Approximate values from a learned model for materials that may not exist (not first-principles results):

Cu2HgSiSe2S2 (space group C2), interstitial O by an ML model of the study of a defect (r²SCAN, against HSE06's band edges) (remark: further charges may be stable) => defect formation energy at mid-gap under the most favorable growth conditions 2.58 eV